Rough figures, taken from calculations and perturbed at random.

For indium diffusing interstitially in garnet Al₅Y₃O₁₂ (Ia3̄d, No. 230, 3+ charge state), the E_m (3D) expected from approximate HSE06 is about 1.14 eV.
The approximate r2SCAN functional places the E_m (3D) for carbon diffusing interstitially in fcc Au (Fm3̄m, No. 225) at 0.3 eV.
Q: What is the approximate r2SCAN migration barrier in the (0 0 1) plane for Cu migration by the interstitial mechanism in BeO (P63mc, wurtzite, charge 0, unpaired electrons: 1)? A: about 1.24 eV.
In approximate HSE06, the E_m (3D) associated with carbon diffusing interstitially in wurtzite AlN (P6₃mc, No. 186, 2- charge state) (remark: In r2SCAN a form with the displaced host atom further from the guest, or the host further rearranged, lies up to 0.1 eV below the lowest compact form) is 1.8 eV.
The approximate HSE06 prediction for the barrier to migration in the [0 0 1] direction of nickel diffusing interstitially in α-quartz GeO₂ (P3₁21, No. 152, 1+ charge state, unpaired electrons: 1) is about 0.51 eV.
In the case of diffusion of yttrium-site iron via yttrium vacancies in bixbyite Y₂O₃ (Ia3̄, No. 206, 3- charge state, unpaired electrons: 5), the E_m (3D) from approximate HSE06 is 2.3 eV.
For reference, the approximate HSE06 migration barrier in the (1 1 1) plane for phosphorus diffusing interstitially in fluorite-type CaF₂ (Fm3̄m, No. 225, 1- charge state) is 0.4 eV.
